Q: What does ML-r2SCAN+rVV10 give for SrNb2O6(010) on InSb(110) (remark: this method failed a lab check)?
A: The work of separation is 0.4 J/m².

Task: estimate the ML-r2SCAN+rVV10 with HSE06 band edges result for TmIn3(100) on InSb(110) (remark: this method failed a lab check; 4f levels left out).
Answer: Schottky barrier Φ_n -0.2 eV